## Y8AsP4S3 in R-3m
ML-r2SCAN+D4 results
shear elastic modulus: 63 GPa

## MnZrNbO6 in P4_2nm
ML-r2SCAN+U results
shear elastic modulus: 85 GPa